Provenance: each value below was estimated by a machine-learned model emulating the named method, and none was calculated or measured. Some random noise has been added.

The sequential binding energy (energy with which the preformed neutral cluster holds one further neutral interstitial) for a vacant site bordered by two S in substitutional positions in Ge with Pd at an interstitial site attached, according to estimated HSE06, is 2.3 eV.
According to estimated HSE06, the neutral binding energy (referenced to the two isolated neutral defects, positive if pairing is favoured) for a pair of adjacent defects in SiGe, ordered as zinc blende (the real alloy is random) comprising Ba occupying one Ge site and substitutional Br on the Si site equals 3.3 eV.
For SiGe with B at a site normally held by Si sitting right next to As occupying one Si site, the binding energy (cost of moving the two defects far apart, all species neutral) at the estimated HSE06 level of theory is 1.4 eV.
Method: estimated HSE06; property: binding energy (drop in energy from two distant neutral defects to one neutral pair); structure: the 1NN complex of the C interstitial with an interstitial Cl atom in silicon; value: 1.27 eV.
The defect-pair binding energy (all species neutral, positive for attraction) obtained with estimated HSE06 for the 1NN complex of Si at a site normally held by Ge with a single Br atom replacing Ge in germanium is 0.48 eV.
The estimated HSE06 prediction for the cumulative binding energy of a monovacancy with three Be and one P substituted in its first shell in Ge (remark: all defects neutral) is 3.58 eV.
Method: estimated HSE06; property: binding energy (neutral pair relative to its separate neutral parts, positive if bound); structure: a single Bi atom replacing Ge immediately neighbouring the Mg_Ge substitutional defect in SiGe; value: 1.3 eV.
Within the estimated HSE06 approximation, the binding energy (energy released when two neutral defects form a neutral pair) for the nearest-neighbour configuration of the Zr_i defect and the Co_Si substitutional defect in SiGe, ordered as zinc blende (the real alloy is random) takes the value about 2.2 eV.
According to estimated HSE06, the complex binding energy (sum of the two neutral formation energies minus that of the neutral pair) for an interstitial Ni atom and interstitial Fe on neighbouring sites in germanium equals 0.84 eV.
Next is the Se-on-Ge substitution directly beside Mn at a site normally held by Ge in Ge (Fd-3m), where estimated HSE06 puts the pair stabilization energy (energy saved by combining two neutral defects into a neutral complex) at 2.5 eV.
For the Ag-on-Ge substitution directly beside W on the Ge sublattice in SiGe, ordered as zinc blende (the real alloy is random), we find the estimated HSE06 pair binding energy (energy of the isolated neutral defects minus that of the neutral pair) to be 0.6 eV.
Method: estimated HSE06; property: binding energy; structure: the Au_i defect next to the Ni_Ge substitutional defect in SiGe, ordered as zinc blende (the real alloy is random) (remark: all defects neutral); value: 1.9 eV.
Turning to P substituting for Si and the Mn-on-Si substitution in adjacent positions in the SiGe (F-43m) lattice, the estimated HSE06 binding energy (energy released when two neutral defects form a neutral pair) amounts to 1.93 eV.
If estimated HSE06 is used for an extra Co atom between lattice sites bound to the Zn3V cluster in silicon, the resulting neutral-interstitial binding energy is 2.22 eV.
Result for a defect pair in germanium with substitutional Re on the Ge site next to Re substituting for Ge, estimated HSE06 level, neutral-pair binding energy (positive when the pair is more stable than its separate neutral parts): 1.8 eV.
The binding energy for substitutional N on the Ge site and O occupying one Ge site in adjacent positions in the SiGe, ordered as zinc blende (the real alloy is random) lattice (remark: all defects neutral), according to estimated HSE06, is about 0.5 eV.
Method: estimated HSE06; property: pair binding energy; structure: the In_Si substitutional defect in the first coordination shell of Co at an interstitial site in SiGe (remark: all defects neutral); value: 1.3 eV.
For a single Nb interstitial trapped by a vacancy whose nearest neighbours include two N in silicon, the incremental binding energy (separate cluster and interstitial minus the combined complex, all neutral) expected from estimated HSE06 is about 2.6 eV.
